# Output of a DFT surrogate for real and hypothetical materials (not simulated directly)

ML-r²SCAN predicts that Cs2C4O9 (space group C2/m) has an estimated dE_g/d ln V of -2.1 eV.
ML-r²SCAN gives W2DyCsO8 (space group Cmcm) (remark: 4f levels left out) an estimated dE_g/d ln V of -0.5 eV.
ML-r²SCAN+rVV10 predicts that CsRbCd2Au2Se6 (space group Cmcm) has an estimated dE_g/d ln V of 1.0 eV.
ML-r²SCAN+U predicts that Fe6Sr4Se13 (space group Iba2) has an estimated dE_g/d ln V of 2.1 eV.
ML-r²SCAN+U gives FeZn2BaSi2O9 (space group C2) an estimated dE_g/d ln V of -1.4 eV.
ML-r²SCAN predicts that manganese(II) chloride (space group P42/mnm) has an estimated dE_g/d ln V of 2.3 eV.
ML-r²SCAN+rVV10 predicts that C7H8CuBrF2O2 (space group P-1) has an estimated dE_g/d ln V of 0.2 eV.
ML-r²SCAN gives KCdO3Ti3N3 (space group Pnma) an estimated dE_g/d ln V of -0.6 eV.
ML-r²SCAN+U predicts that Co6NClO14 (space group Cm) has an estimated dE_g/d ln V of -0.2 eV.
ML-r²SCAN+U gives Zn5S4O16 (space group P-1) an estimated dE_g/d ln V of -4.0 eV.
ML-r²SCAN+rVV10 predicts that Si16H26N2O7 (space group P1) has an estimated dE_g/d ln V of 1.4 eV.
ML-r²SCAN predicts that Tl2NaGe3NO3F2 (space group Pca21) has an estimated dE_g/d ln V of 3.1 eV.
ML-r²SCAN+U predicts that CaSc2O4 (space group R3m) has an estimated dE_g/d ln V of -0.7 eV.
ML-r²SCAN+rVV10 predicts that Sn7InLiBr18 (space group C2/m) has an estimated dE_g/d ln V of 1.2 eV.
ML-r²SCAN+U predicts that MnCsSeO3F3 (space group P21) has an estimated dE_g/d ln V of 1.1 eV.
ML-r²SCAN predicts that Cu2Tm2O5 (space group Pbam) (remark: 4f levels left out) has an estimated dE_g/d ln V of 0.4 eV.
ML-r²SCAN+rVV10 gives difluorobenzene (space group P21/c) an estimated dE_g/d ln V of 0.7 eV.
ML-r²SCAN+rVV10 gives Ba5SrCa2Ge3S14 (space group P21/c) an estimated dE_g/d ln V of 0.3 eV.
ML-r²SCAN predicts that CsV2O13I3 (space group Ima2) has an estimated dE_g/d ln V of 2.6 eV.
ML-r²SCAN+rVV10 predicts that Rb3Sc2Cl9 (space group R-3c) has an estimated dE_g/d ln V of 0.9 eV.
ML-r²SCAN+rVV10 predicts that ordered ZnTe0.2S0.8 (space group P3m1) has an estimated dE_g/d ln V of -1.2 eV.
ML-r²SCAN+rVV10 predicts that AlPbCo2F9 (space group P-1) has an estimated dE_g/d ln V of 0.5 eV.
ML-r²SCAN gives SrO4In2Ge4 (space group I-42m) an estimated dE_g/d ln V of 1.9 eV.
ML-r²SCAN predicts that La3Y5O12 (space group P1) has an estimated dE_g/d ln V of -2.3 eV.